| Crystal | Space group | Case | Method | Remark | Result |
|---|---|---|---|---|---|
| tetragonal Zr3GeO8 | I-42m | substitutional niobium on the zirconium site | ML-hybrid DFT (HSE06) | further charges may be stable | acceptor level (0/−) above Ev 4.6 eV |
| orthorhombic Zn3Co2Mn | Cmmm | - | ML-DFT-PBEsol | - | intrinsic resistivity at 300 K 14 uOhm cm |
| amorphous Al56Si36Na8 oxynitride with 49% N | - | - | ML-DFT (r2SCAN) | a learned potential made the glass | low-frequency dielectric constant 9 |
| Mn | I-43m | dilute Si solute | ML-DFT (r2SCAN) | - | enthalpy of solution from the pure element -1.0 eV |
| rhombohedral CrIn3F6 | R-3 | - | ML-hybrid DFT (HSE06) | - | predicted band-gap energy 1.8 eV |
| orthorhombic NiHfSi(1 1 1) | Pnma | - | an ML model of the study of adsorption in HSE06 (starting from r2SCAN's structures) | - | adsorption energy E_ads of H at the HSE06 level -1.0 eV |
| amorphous Sn52Si21Ge20Ca7 oxide | - | - | ML-r2SCAN+rVV10 | a learned potential made the glass | mass density (ρ) 5.0 g/cc |
| orthorhombic AlBiO3 | Cccm | - | ML-DFT (r2SCAN) | - | average linear thermal expansion coefficient at 300 K 7 ×10⁻⁶ K⁻¹ |
| triclinic CuTl3Al4I2Br14 | P1 | - | ML-r2SCAN+rVV10 | - | effective mass of holes 14 mₑ |
| largely disordered PbSr gate electrode on a-Al2O3, interfacial oxygen 4.5 nm⁻² | - | - | ML-DFT (r2SCAN) | a learned potential made the glass | unrelaxed interfacial separation energy per unit area 2.6 J/m² |
| LiCu3Zr2O6 | C2/m | - | ML-DFT (r2SCAN) | - | effective mass of electrons 1.1 mₑ |
| Zr2Y | I4/mmm | (001) surface | ML-r2SCAN+rVV10 | - | surface energy 1.3 J/m² |
| monoclinic SnO7N2(1 1 -1) | C2/c | - | ML-r2SCAN+U+rVV10 | - | surface energy 0.2 J/m² |
| rhombohedral GeSiAs | R-3m | silicon vacancy (Vac_Si) diffusion, ion charge: 3, path: the easiest | ML-HSE06 on a learned potential's paths | - | migration barrier 0.9 eV |
| bilayer of RhSeCl | - | - | ML-r2SCAN+rVV10 | this method failed a lab check | separation energy per unit area 0.28 J/m² |
| orthorhombic TiSrO3(2 1 0) | Pnma | from the bulk band edges | ML-hybrid DFT (HSE06) | - | ionisation energy 7.1 eV |
| tetragonal Rh32Pt14Ru2Hg6Cd | I-4m2 | - | ML-DFT (r2SCAN) | - | modulus of rigidity (G) 88 GPa |
| Sc2C(0001) on a tetragonal ZrO2(001) substrate | - | - | ML-r2SCAN+rVV10 with HSE06 band edges | this method failed a lab check | electron Schottky barrier 0.6 eV |
| Sr4Ca6(O2)(PO4)6 | P3 | - | ML-DFT (r2SCAN) | - | modulus of rigidity (G) 40 GPa |
| monoclinic Tl2Ni11GeRh4O21 | P21 | - | ML-r2SCAN+U | - | effective mass of electrons 1.7 mₑ |
| amorphous Al65As35 oxide | - | - | an ML model of a learned potential | - | mass density (ρ) 3.3 g/cc |
| monoclinic V2RhO5 | P21 | - | ML-r2SCAN+U and HSE06 | - | static relative permittivity 21 |
| a-SiO2/a-HfO2 heterostructure with a ternary oxide interlayer of 75 cation% Zr and 25 cation% Li | - | - | ML-DFT (r2SCAN) | a learned potential made the glass; this method failed a lab check; the HfO2 is largely crystalline | ΔVt -0.36 V |
| Mg3VS4 | P-6m2 | (0001) surface, from the bulk band edges | ML-hybrid DFT (HSE06) | - | ionisation energy 5.6 eV |
| BaSnO3/KTaO3 on SrHf0.75Sn0.25O3(001) | - | - | an ML model of a dielectric-dependent hybrid + SOC | this method failed a lab check | hole barrier from BaSnO3 into KTaO3 -0.5 eV |
| monoclinic C4H11N2O6P | P21 | substitutional palladium on the oxygen site, in the growth that favours it most | ML-r2SCAN with HSE06 band edges | further charges may be stable | defect formation energy at mid-gap 3.1 eV |
| tetragonal Cu2BiLaO2Se2 | P4mm | substitutional zirconium on the lanthanum site | ML-r2SCAN with HSE06 band edges | further charges may be stable | donor level (+/0) above Ev 1.0 eV |
| NiWF6 | R-3 | (01-12) surface, from the bulk band edges | ML-hybrid DFT (HSE06) | - | ionisation energy 7.1 eV |
| tetragonal Pt4Rh5V4 | I4/m | - | ML-DFT (r2SCAN) | - | free-carrier plasma frequency 3.0 eV |
| crystalline HfYC2 gate electrode on a-ZrO2, interfacial oxygen 7 nm⁻² | - | - | ML-DFT (r2SCAN) | a learned potential made the glass; this method failed a lab check | effective work function 3.8 eV |
| trigonal SbGaO6Te | P3 | - | ML-DFT (r2SCAN) | - | r2SCAN high-frequency relative permittivity 4.2 |
| rhombohedral Y2Te2Se | R-3m | substitutional nitrogen on the selenium site, in the growth that favours it most | ML-r2SCAN+rVV10 with HSE06 band edges | further charges may be stable | defect formation energy at mid-gap 1.3 eV |